compound & space group & system & method & remark & result \\
\hline
TaBi₂Sb₅O₁₅ & Pmm2, #25 & at a temperature of 300 K & ML-r2SCAN & - & κ_lat without phonon-isotope scattering 2.04 W m-1 K-1 \\
R-3m Bi4Te3(10-14) on Fddd BaAu2P4(001) & - & - & ML-r2SCAN+rVV10 & this method failed a lab check & work per unit area to separate the interface into two free surfaces 0.83 J m-2 \\
Nd₂Mn₃Bi₄S₁₂ & P1̄, #2 & - & ML-r2SCAN & - & modulus of rigidity (G) 25.3 GPa \\
RhRu in contact with a-Al₂O₃ & - & - & ML-r2SCAN & a learned potential made the glass; this method failed a lab check & WF_eff 4.61 eV \\